Rough figures, taken from calculations and perturbed at random

The C_Ga-Fe_Ga pair in wurtzite GaN (P63mc) was studied in approximate HSE06, where its neutral complex dissociation energy equals 0.63 eV. A vacancy on the N site in sinoite (Si2N2O) was studied in approximate HSE06 (remark: v_N(+3) can rearrange into a lower defect; v_N can rearrange into a lower defect), where its CBM-referenced depth of ε(+3/+1) equals 7.04 eV. The Sc_Hf-Li_i complex in monoclinic HfO2 (P21/c) was studied in approximate HSE06, where its binding energy (positive if they attract) (Sc_Hf(0) + Li_i(+1) → Sc_Hf–Li_i(+1)) equals 0.17 eV. Within approximate HSE06, substitutional La on the Zr site directly beside Nb occupying one Zr site in baddeleyite (ZrO2) is found to have a binding energy (positive if they attract) (between neutral defects) of 3.61 eV.